ML-r2SCAN+rVV10 gives a (130)-oriented surface of La2SbS2 [Ibam] an electron work function of 3.4 eV.

ML-DFT (r2SCAN) gives a neutral Ge vacancy (V_{Ge}) in Ti6Ir5Ge [C2/m] (Ge-rich) a formation energy of 1.7 eV.

ML-DFT (r2SCAN) gives Y(OH)S [P21/m] (temperature: 300) a κL (avg., isotopically pure, 300 K, r2SCAN-BTE) of 6 W/(m·K).

ML-r2SCAN+rVV10 gives the TiAl(101)/Ru-terminated RuSi(111) interface (remark: this method failed a lab check) a work of separation of 3.6 J/m².

ML-hybrid DFT (HSE06) predicts that C17H19NO3 [P21] has an ε_inf of 2.7.

ML-DFT (r2SCAN) predicts that the (110) surface of MgScN [P4/nmm] has an electron work function of 3.0 eV.

ML-DFT (r2SCAN) gives Ag2PuO4 [P2/m] a heat of formation of -1.6 eV/atom.

ML-r2SCAN with HSE06's shift gives amorphous Zn66Si21Ni13 oxide (remark: a learned potential made the glass; this method failed a lab check) an estimated Eg (Tauc) of 3.2 eV.

ML-r2SCAN+rVV10 with HSE06 band edges gives P63/mmc V2AlC(0001) on F-43m CdS(100) (remark: this method failed a lab check) an electron barrier height of 0.5 eV.

ML-DFT (r2SCAN) gives Sr6Hf4Ti5O24 [Cm] (at 300 K) an isotopically pure lattice thermal conductivity of 2.4 W/(m·K).

ML-DFT (r2SCAN) gives Ca8Ir2Ga [C2/m] an intraband plasma frequency of 2.2 eV.

ML-DFT (r2SCAN) gives Ba4UN4 [C2/m] a modulus of rigidity (G) of 15 GPa.

ML-RPBE predicts that a (110)-oriented surface of platinum dioxide [P42/mnm] has an adsorption energy of OH calculated with the RPBE functional of 0.8 eV.

ML-DFT (r2SCAN) gives Li6BeH8 [P31m] an incompressibility of 30 GPa.

ML-HSE06+SOC gives In0.4375Al0.125Ga0.4375P/AlAs0.9375P0.0625 on GaAs0.3125P0.6875(001) (remark: this method failed a lab check) a VBO (first layer − the second layer) of 0.0 eV.

ML-DFT (r2SCAN) predicts that the (110) surface of ScRh2 [Fmm2] has an electron work function of 4.0 eV.

ML-r2SCAN+rVV10 predicts that amorphous 90.7SiO2–7.1B2O3–2.2Al2O3 (mol%) (remark: a learned potential made the glass) has a volumetric mass density of 2.2 g/cm³.

ML-DFT (r2SCAN) gives Na2HgGeSe2S2 [Fmm2] (remark: without LO-TO splitting) an ω_max(Γ) of 364 cm-1.

ML-hybrid DFT (HSE06) predicts that Hf2SnO6 [P42/nmc] has a static k value of 23.

ML-r2SCAN+rVV10 on a learned potential's paths gives vacancy-mediated Bi self-diffusion in Bi2OTe2 [P4/nmm] (ion charge: 3, path: the easiest) an Em of 0.9 eV.

ML-DFT (r2SCAN) gives amorphous Zr55Si36Ti9 oxide (remark: a learned potential made the glass) a DC dielectric constant of 14.

ML-r2SCAN+rVV10 predicts that a (10-12)-oriented surface of La3Bi2O [P-3m1] has an electron work function of 3.0 eV.

ML-DFT (r2SCAN) predicts that a dilute Pd dopant in ruthenium [P63/mmc] has a solution enthalpy referenced to the pure solute element of 0.7 eV.

ML-DFT (r2SCAN) gives BaTa2N4 [Cc] a heat of formation of -1.3 eV/atom.

ML-DFT (r2SCAN) predicts that Li4Sc3Zr7Co8Cu3In6Sb4 [Cm] has an estimated electronic band gap of 0.6 eV.

ML-DFT (r2SCAN) predicts that Ni with Sb in solid solution (650 K) has a free energy of grain boundary segregation of -0.7 eV.

ML-r2SCAN+rVV10 gives VMo2O6 [P42/mnm] a heat of formation of -2.3 eV/atom.

ML-r2SCAN+rVV10 with HSE06 band edges predicts that RbF(111) with a TiAl(101) overlayer (remark: this method failed a lab check) has an electron barrier height of 1.7 eV.

ML-DFT (r2SCAN) predicts that LaNi4In6 [I-42m] has an estimated electronic band gap of 0.0 eV.

ML-DFT (r2SCAN) gives the Nb_Si + Si_Nb antisite pair in ScNbSi2 [Pbam] (charge: 0) a close anti-site pair energy of 3.6 eV.

ML-r2SCAN, without spin-orbit coupling, over all directions gives AgPtSbS3 [P212121] an electron band mass of 0.8 mₑ.

ML-r2SCAN+rVV10 predicts that the CuZn(110)/Y2Si2O7(110) interface (remark: this method failed a lab check) has a work of separation of 0.8 J/m².